# Properties predicted by machine learning for possibly hypothetical materials (not first-principles results)

Crystal  Symmetry  Method  Predicted band gap [eV]
Fe₃Zn₂Al₂Be₅Si₃O₂₀  R-3, rhombohedral  ML-HSE06  2.67
PbPdTeO₆  P312, trigonal  ML-HSE06  2.23
NiBiAgTeO₆  Pc, monoclinic  ML-HSE06  3.45
Au₂Ce₅C₂  C2/m, monoclinic  ML-HSE06  0.00
VLi₇As₄  C2/c, monoclinic  ML-HSEsol  0.98
BaSb₂Cl₂  P-3m1, trigonal  ML-HSE06  1.20
W₁₂Sc₇VO₄₈  P1, triclinic  ML-HSE06  3.26
BaSi8As4Ru4  Im-3  ML-HSE06  0.10
WOCl₂ (tungsten oxydichloride)  C2/m, monoclinic  ML-HSE06  0.63
Bi₄In₂Ti₃Se₁₅  P-42₁m, tetragonal  ML-HSE06  1.35
Ge₁₈H₁₅Br₂NO₃  P-1, triclinic  ML-HSE06  1.92
CdBeMn₂TeSe₃  R3m, rhombohedral  ML-HSEsol  1.94
La₄O₄Te₃  Amm2, orthorhombic  ML-GW (G₀W₀@r2SCAN)  1.66
Cu₄LaP₁₀  R3m, rhombohedral  ML-HSE06  0.23
Ga₄Li₄CsFr₃F₂₀  I4/mmm, tetragonal  ML-HSE06  8.12
Mo₄MgRa₅O₁₈  C2, monoclinic  ML-HSE06  4.71